Estimates, from a fitted model

Short answer: ML-estimated bulk modulus of Bi0.68Sb0.32 is 33.3 gigapascals.
The ML-estimated bulk modulus of Li2Pt3O4 equals 250 GPa.
// In0.7Zn0.3N0.93: ML-estimated bulk modulus K is 155 GPa